cesium silver aluminum phosphide (Cs2AgAlP2) (space group Ibam, No. 72) by ML-r2SCAN shifted to the HSE06 gap -> 589 nm refractive index 3.13